Compound & Theory & Remark & Threshold shift [V] \\
\hline
(Y,Li)Ox-inserted amorphous SiO₂/HfO₂ (inserted cations: 75% Y, 25% Li) & ML-DFT (r2SCAN) & a learned potential made the glass; this method failed a lab check; the HfO2 is largely crystalline & -0.562 \\
(Nb,Sn)Ox-inserted amorphous SiO₂/HfO₂ (inserted cations: 50% Nb, 50% Sn) & ML-DFT (r2SCAN) & a learned potential made the glass; this method failed a lab check; the HfO2 is largely crystalline & -0.159 \\
amorphous SiO2/HfO2 with an oxide layer of 75% P and 25% Ce & ML-DFT (r2SCAN) & a learned potential made the glass; this method failed a lab check; the HfO2 is largely crystalline & -0.635 \\
(Sr,U)Ox-inserted amorphous SiO₂/HfO₂ (inserted cations: 75% Sr, 25% U) & ML-DFT (r2SCAN) & a learned potential made the glass; this method failed a lab check; the HfO2 is largely crystalline & -0.749 \\
amorphous SiO2/HfO2 with an oxide layer of 50% C and 50% Sm & ML-DFT (r2SCAN) & a learned potential made the glass; this method failed a lab check; the HfO2 is largely crystalline & -0.479 \\
(Yb,Tc)Ox-inserted amorphous SiO₂/HfO₂ (inserted cations: 75% Yb, 25% Tc) & ML-DFT (r2SCAN) & a learned potential made the glass; this method failed a lab check; the HfO2 is largely crystalline & -0.206 \\
amorphous SiO2/HfO2 with an oxide layer of 50% In and 50% P & ML-DFT (r2SCAN) & a learned potential made the glass; this method failed a lab check; the HfO2 is largely crystalline & -0.257 \\
(Pr,Ra)Ox-inserted amorphous SiO₂/HfO₂ (inserted cations: 50% Pr, 50% Ra) & ML-DFT (r2SCAN) & a learned potential made the glass; this method failed a lab check; the HfO2 is largely crystalline & -0.906 \\
(Sr,Y)Ox-inserted amorphous SiO₂/HfO₂ (inserted cations: 75% Sr, 25% Y) & ML-DFT (r2SCAN) & a learned potential made the glass; this method failed a lab check; the HfO2 is largely crystalline & -1.012 \\
(In,Po)Ox-inserted amorphous SiO₂/HfO₂ (inserted cations: 50% In, 50% Po) & ML-DFT (r2SCAN) & a learned potential made the glass; this method failed a lab check; the HfO2 is largely crystalline & -0.579 \\
(Lu,Pr)Ox-inserted amorphous SiO₂/HfO₂ (inserted cations: 50% Lu, 50% Pr) & ML-DFT (r2SCAN) & a learned potential made the glass; this method failed a lab check; the HfO2 is largely crystalline & -0.432 \\
(Be,Sr)Ox-inserted amorphous SiO₂/HfO₂ (inserted cations: 75% Be, 25% Sr) & ML-DFT (r2SCAN) & a learned potential made the glass; this method failed a lab check; the HfO2 is largely crystalline & -0.315 \\
(Tc,Mo)Ox-inserted amorphous SiO₂/HfO₂ (inserted cations: 50% Tc, 50% Mo) & ML-DFT (r2SCAN) & a learned potential made the glass; this method failed a lab check; the HfO2 is largely crystalline & -0.224 \\
(Sm,Sc)Ox-inserted amorphous SiO₂/HfO₂ (inserted cations: 50% Sm, 50% Sc) & ML-DFT (r2SCAN) & a learned potential made the glass; this method failed a lab check; the HfO2 is largely crystalline & -0.330 \\
amorphous SiO2/HfO2 with an oxide layer of 50% Bi and 50% Nb & ML-DFT (r2SCAN) & a learned potential made the glass; this method failed a lab check; the HfO2 is largely crystalline & -0.432 \\
(Eu,Nb)Ox-inserted amorphous SiO₂/HfO₂ (inserted cations: 50% Eu, 50% Nb) & ML-DFT (r2SCAN) & a learned potential made the glass; this method failed a lab check; the HfO2 is largely crystalline & -0.236 \\